crystal; space group; method; result
La3Ga3Al2GeO14; P321; ML-r2SCAN; phonon free energy at 100 K 68.1 meV/atom
Zn₃CrInGa₅Ni₉; P4/mmm; ML-r2SCAN; density of states at the Fermi energy 0.448 per eV per atom